# Neural-network predictions for real and hypothetical materials (not first-principles results)

Calculations on HoZr3Zn3Cr6Os in Pm-3m with ML-DFT-r2SCAN yield an average imaginary part of the interband relative permittivity (800–2500 nm) of 30.
With ML-DFT-r2SCAN, we obtain for Lu6Al2C in Fm-3m an average imaginary part of the interband relative permittivity (800–2500 nm) of 25.